Estimated by a model fitted to DFT

monoclinic hafnium dioxide, defect pair of Y replacing Hf and Be replacing Hf by ML-HSE06 hybrid DFT → pair binding energy for (Be(Hf)-Y(Hf))^+ formed from Be(Hf)^+ + Y(Hf)^0 (isolated defects minus complex) 1.39 eV
4H-SiC [P63mc], In on C's site next to interstitial Cr by ML-HSE06 hybrid DFT → pair binding energy for (In(C)-Cr(i))^- formed from In(C)^- + Cr(i)^0 (isolated defects minus complex) 0.56 eV
theta-aluminium oxide [C2/m, #12], defect pair of Si replacing Al and As replacing O by surrogate HSE06 hybrid DFT → pair binding energy for (As(O)-Si(Al))^0 formed from As(O)^- + Si(Al)^+ (isolated defects minus complex) 1.36 eV